Learned estimates of DFT results for known or invented materials (not calculations).

## Ti2CuRh [Cmcm, no. 63]
ML-r2SCAN results
permittivity at 633 nm (ε2): 19